Rough figures, taken from calculations and perturbed at random.

What does approximate HSE give for the solute segregation energy ΔE_seg referenced to a bulk-like site in Si of beryllium substituted for germanium or silicon at the interface of Si₀.₅Ge₀.₅ grown on Si(001) (sheet concentration of 1.69×10¹⁴ atoms/cm²) (remark: the alloy is an ordered stand-in)? -0.53 eV.
[approximate r²SCAN] The interfacial segregation energy relative to bulk Si₀.₅Ge₀.₅ for Na (interstitial) at the boundary between the Si₀.₅Ge₀.₅ layer and the underlying Si(001) (sheet concentration of 1.69×10¹⁴ atoms/cm²) (remark: the alloy is an ordered stand-in) is about 0.03 eV.
Based on approximate HSE, the solute segregation energy ΔE_seg referenced to a bulk-like site in Si for interstitial sodium at the interface of germanium grown on (110)-oriented silicon (sheet concentration of 1.59×10¹⁴ atoms/cm²) is estimated at about -0.30 eV.
The value we adopt for the approximate HSE interfacial segregation energy relative to bulk GaN of an interstitial copper atom at the interface of Al₀.₂₅Ga₀.₇₅N grown on (0001)-oriented GaN (sheet concentration of 2.85×10¹⁴ atoms/cm²) is about -0.09 eV.
For aluminum replacing germanium or silicon at the interface of Si₀.₅Ge₀.₅ grown on (001)-oriented germanium (sheet concentration of 1.55×10¹⁴ atoms/cm²) (remark: the alloy is an ordered stand-in), the approximate HSE interfacial segregation energy relative to bulk Si₀.₅Ge₀.₅ is -0.22 eV.
Approximate HSE puts the solute segregation energy ΔE_seg referenced to a bulk-like site in Ge for antimony replacing germanium or silicon at the interface of Si₀.₅Ge₀.₅ grown on (001)-oriented germanium (sheet concentration of 1.55×10¹⁴ atoms/cm²) (remark: the alloy is an ordered stand-in) at about -0.16 eV.
